# ML estimates for possibly hypothetical materials (not simulated directly)

compound; symmetry; system; method; remark; (0/-1) acceptor level above the valence band [eV]
Sc2Pd2GaSb; I-42d; tungsten-for-antimony substitution (W_Sb); ML-HSE06; further charges may be stable; 0.2